a-Si32.5Ti1.4O62.8N3.3 | an ML model of a learned potential | density: 2.24 g/cm³
a-Si30.6Ta3.7Ti2.6O38.5N24.6 | an ML model of a learned potential | density: 3.29 g/cm³
amorphous As67Al21Sr12 oxide | an ML model of a learned potential | density: 3.55 g/cm³
a-Te34.6Al3.4O37.2N24.8 | an ML model of a learned potential | density: 4.62 g/cm³
a-Si-Mg-O (cation ratio Si:Mg = 74:26) | an ML model of a learned potential | density: 2.35 g/cm³
a-Mg-Si-Al-Ta-O (cation ratio Mg:Si:Al:Ta = 41:39:14:6) | an ML model of a learned potential | density: 3.08 g/cm³
amorphous Se26As36S38 | an ML model of a learned potential | density: 3.44 g/cm³
amorphous Sc31Si28Al28Y13 oxynitride with 25% N | an ML model of a learned potential | density: 3.51 g/cm³
amorphous Sb24Se66S10 | an ML model of a learned potential | density: 4.72 g/cm³
a-Si24Ta8Al4.4O41.3N22.2 | an ML model of a learned potential | density: 3.96 g/cm³
amorphous germanium-arsenic-selenium (18 at.% Ge, 28 at.% As and 54 at.% Se) | an ML model of a learned potential | density: 4.18 g/cm³
amorphous As oxynitride with 29% N | an ML model of a learned potential | density: 3.96 g/cm³